## Ga2TeSe2 (I41md), Sb at the Te position
ML-DD-RSH-CAM results
remark: further charges may be stable
E(0/+) - E_VBM: 0.59 eV